None of the values below was calculated or measured; each is a machine-learned estimate of what the named method would yield. Some random noise has been added.

With exchange and correlation described by ML-estimated HSE06, the pairing energy (isolated neutral defects minus neutral pair, positive if bound) for the nearest-neighbour configuration of a single Cl atom replacing O and substitutional Ru on the Ge site in GeO2 (P42/mnm) is 3.47 eV.
According to ML-estimated HSE06, the pairwise binding energy for the 1NN complex of one Cu atom in an interstitial position with Re occupying one Ge site in Ge (Fd-3m) (remark: all defects neutral) equals 1.45 eV.
Within the ML-estimated r2SCAN approximation, the energy of segregation (dopant at the optimal interface site minus dopant in the semiconductor) for Sb occupying one Si site where Ta2Si meets Si(001) (remark: an idealized interface) takes the value -0.5 eV.
In ML-estimated HSE06, the defect-pair binding energy (all species neutral, positive for attraction) associated with the nearest-neighbour pair of Na on a host lattice site and a single Pd atom replacing Si in Si (Fd-3m) is 1.8 eV.
As for one B atom in place of a host Ge atom at an interface site in the Zr5Ge3/Ge(111) stack (remark: an idealized interface), the segregation energy with ML-estimated r2SCAN comes out at -0.2 eV.
Within the ML-estimated HSE06 approximation, the binding energy (energy released when two neutral defects form a neutral pair) for the nearest-neighbour pair of one Cd atom in place of a host Al atom and Na substituting for La in LaAlO3 (R-3c) takes the value 0.3 eV.
Estimated minimum segregation energy (interface minus semiconductor interior, at the most favourable site) for Ge occupying one Si site at the interface that Si(001) forms with PtIn2 (relaxed from COD 9009697) (remark: an idealized interface) (ML-estimated r2SCAN): -0.2 eV.
Note that the ML-estimated r2SCAN interfacial segregation energy for the In-on-Si substitution at the buried interface of Ni3Sb-covered Si(001) (remark: an idealized interface) is -1.24 eV.
The energy of segregation (dopant at the optimal interface site minus dopant in the semiconductor) obtained with ML-estimated r2SCAN for Bi substituting for Si at the Re/Si(110) interface (remark: an idealized interface) is -0.94 eV.
